Approximate values: calculated results with some random noise added.

With approximate r2SCAN+rVV10 with HSE06 band edges, the band offset VBM(HfSe3) − VBM(MoO3) for a MoO3/HfSe3 heterobilayer (remark: unreliable, as it has next to no gap; this method failed a lab check: barrier for holes) is 2.56 eV.
What does approximate r2SCAN+rVV10 with HSE06 band edges give for the band offset VBM(SnS) − VBM(Mo0.25W0.75S2) of Mo0.25W0.75S2 on SnS (remark: this method failed a lab check: barrier for holes)? about 1.21 eV.
Our approximate r2SCAN+rVV10 with HSE06 band edges estimate of the band offset VBM(GaSe) − VBM(WSTe) for a WSTe/GaSe heterobilayer (remark: this method failed a lab check: barrier for holes) is about -1.66 eV.
Our approximate r2SCAN+rVV10 with HSE06 band edges estimate of the band offset VBM(MoSe2) − VBM(PtTe2) for a PtTe2/MoSe2 heterobilayer (remark: this method failed a lab check: barrier for holes) is -0.92 eV.
Entry for a MoSSe/antimonene heterobilayer (remark: this method failed a lab check: barrier for holes): approximate r2SCAN+rVV10 with HSE06 band edges band offset VBM(antimonene) − VBM(MoSSe) = 0.54 eV.
When CF on WSi2N4 (remark: this method failed a lab check: barrier for holes) is treated with approximate r2SCAN+rVV10 with HSE06 band edges, the band offset VBM(WSi2N4) − VBM(CF) is 3.23 eV.
For the band offset VBM(In2Se3-oct) − VBM(PbBi2Te4) for a PbBi2Te4/In2Se3-oct heterobilayer (remark: this method failed a lab check: barrier for holes), the approximate r2SCAN+rVV10 with HSE06 band edges value is about -1.1 eV.
The entry for a LaOCl/MoSSe heterobilayer (remark: this method failed a lab check: barrier for holes) records the approximate r2SCAN+rVV10 with HSE06 band edges band offset VBM(MoSSe) − VBM(LaOCl) as 2.4 eV.
The short answer is that the approximate r2SCAN+rVV10 with HSE06 band edges band offset VBM(GeSe) − VBM(HfSeS) for a HfSeS/GeSe heterobilayer (remark: this method failed a lab check: barrier for holes) is 0.8 eV.
Approximate r2SCAN+rVV10 with HSE06 band edges | PtSeS on MoSeTe (remark: this method failed a lab check: barrier for holes) | band offset VBM(MoSeTe) − VBM(PtSeS) | 1.08 eV
